Zr2Te [Cmcm, no. 63] | ML-HSE06 | predicted band gap Eg: 0.00 eV
C13H17BrF2O [P-1, no. 2] | ML-HSE06 | predicted band gap Eg: 5.01 eV